As12 Ca4 Pa3 Sc3 Sr2 (P4/nmm) was studied in ML-r²SCAN+rVV10 shifted to the HSE06 gap, where its predicted offset of the absorption onset above the band gap equals 0.285 eV.